Estimated by a model fitted to DFT

{"formula": "C2/c Pd5B2(201) on P-3m1 SrMg2As2(0001)", "xc": "ML-predicted r2SCAN+rVV10", "remark": "this method failed a lab check: work of separation", "ideal work of separation [J/m^2]": 1.88}
{"formula": "MgAu (110)/Ni3C (10-14) junction", "xc": "ML-predicted r2SCAN+rVV10", "ideal work of separation [J/m^2]": 3.11}
{"formula": "Ti2InN (0001)/Hf5Ge3 (10-11) junction", "xc": "ML-predicted r2SCAN+rVV10", "ideal work of separation [J/m^2]": 3.56}
{"formula": "Im-3m Cr(111) on Pnnm Zr2Se(010)", "xc": "ML-predicted r2SCAN+rVV10", "ideal work of separation [J/m^2]": 2.96}
{"formula": "V3Ge (100)/Zr2Si (001) junction", "xc": "ML-predicted r2SCAN+rVV10", "ideal work of separation [J/m^2]": 4.15}
{"formula": "Sc3InN (100)/VB (010) junction", "xc": "ML-predicted r2SCAN+rVV10", "ideal work of separation [J/m^2]": 3.35}
{"formula": "Ti (10-11)/PtGe (001) junction", "xc": "ML-predicted r2SCAN+rVV10", "ideal work of separation [J/m^2]": 3.87}
{"formula": "CuAu (001)/HfIr3 (111) junction", "xc": "ML-predicted r2SCAN+rVV10", "ideal work of separation [J/m^2]": 4.15}
{"formula": "VIr3 (111)/hexagonal GaN (10-10) junction", "xc": "ML-predicted r2SCAN+rVV10", "remark": "this method failed a lab check: work of separation", "ideal work of separation [J/m^2]": 2.67}
{"formula": "Ti2GaN (0001)/CaMg2N2 (0001) junction", "xc": "ML-predicted r2SCAN+rVV10", "remark": "this method failed a lab check: work of separation", "ideal work of separation [J/m^2]": 1.25}
{"formula": "Ir (110)/Pt3Ge2 (100) junction", "xc": "ML-predicted r2SCAN+rVV10", "ideal work of separation [J/m^2]": 4.25}
{"formula": "SrS (100)/InGaN2 (100) [wurtzite (11-20)] junction", "xc": "ML-predicted r2SCAN+rVV10", "ideal work of separation [J/m^2]": 0.78}
{"formula": "PtSn (10-10)/TiH2 (101) junction", "xc": "ML-predicted r2SCAN+rVV10", "ideal work of separation [J/m^2]": 1.25}
{"formula": "YGe (001)/Bi2Se3 (0001) junction", "xc": "ML-predicted r2SCAN+rVV10", "remark": "this method failed a lab check: work of separation", "ideal work of separation [J/m^2]": 0.83}
{"formula": "K2PtCl4 (111)/LaAsTe (001) junction", "xc": "ML-predicted r2SCAN+rVV10", "ideal work of separation [J/m^2]": 0.61}
{"formula": "tetragonal BaTiO3 (210)/CsN3 (110) junction", "xc": "ML-predicted r2SCAN+rVV10", "ideal work of separation [J/m^2]": 0.82}